Estimated by a model fitted to DFT

film of Ce(111) on HfSi(210)
functional: ML-estimated r²SCAN+rVV10
remark: this method has passed no lab check, and failed one on pairs that react
work of interfacial separation per unit area: 2.8 J/m^2